Surrogate-model predictions

| compound | case | theory | binding energy of the neutral pair [eV] |
|---|---|---|---|
| 4H-SiC | single F atom replacing C adjacent to Pd on the C sublattice | surrogate HSE06 | 2.79 |